Estimates, from a fitted model

Columns: ML-estimated highest zone-centre phonon frequency [cm-1]; ML-estimated mean atomic volume [Å³]; ML-estimated Debye temperature [K]; ML-estimated melting temperature [K]; ML-estimated modulus of compression [GPa]
NaRb<sub>3</sub>Cr<sub>2</sub>O<sub>8</sub> is 940 17.32 271 1061 30.7
HgSe<sub>0.99</sub>S<sub>0.01</sub> (F-43m, #216) is 160 28.2 148 1032 53
AgTa(GeO3)3 is 990 14.10 357 1468 95
Ba<sub>8</sub>Zn<sub>3</sub>H<sub>8</sub>W<sub>3</sub>O<sub>24</sub> is 1900 13.05 284 1205 70
CeSb<sub>2</sub>S is 230 26.4 232 1655 67
SrNd2PtO5 is 660 14.41 349 2342 144
Li3Fe5O9 is 670 9.94 566 1474 142
SiC<sub>0.98</sub>N<sub>0.02</sub> is 890 10.38 1089 2705 214
Nd<sub>3</sub>V<sub>2</sub>N<sub>5</sub>O<sub>2</sub> is 880 13.55 410 1804 134
CdSn<sub>0.99</sub>Si<sub>0.01</sub>As<sub>2</sub> is 270 27.7 227 940 59
Bi<sub>0.75</sub>Sb<sub>0.25</sub> is 110 34.4 133 609 34.8
Na3FeB2O6 is 1300 11.34 464 1157 70
Ba<sub>3</sub>Ta<sub>1.92</sub>Nb<sub>0.08</sub>ZnO<sub>9</sub> is 810 13.70 351 2091 144
SiSc<sub>4</sub>Se<sub>8</sub> is 440 23.4 266 1545 58
Ho3Mg2Sb4Rh3O21 is 760 11.59 462 1802 174
BrSTl is 370 29.3 124 594 19.5
Ge<sub>0.95</sub>HfO<sub>4</sub>Si<sub>0.05</sub> is 830 10.35 541 1921 248
Ga<sub>4</sub>Ge<sub>9</sub>Bi<sub>4</sub>Te<sub>14</sub>S<sub>8</sub> is 340 27.8 176 849 33.5
Al<sub>0.12</sub>Ga<sub>0.228</sub>Zr<sub>0.152</sub>In<sub>0.5</sub>P is 430 22.8 338 1351 73
CsNa<sub>4</sub>Ag<sub>3</sub>S<sub>4</sub> is 290 24.0 221 996 30.3
In<sub>3</sub>Ge<sub>2</sub>O<sub>6</sub> is 710 14.61 307 1341 86
Sr2CaOsO6 is 770 13.64 397 2051 138
Ca0.4Bi1.25Ba0.95Sr0.4Cu3O7.1 is 620 13.75 327 1382 85
GaSb0.17P0.83 is 370 21.5 395 1425 81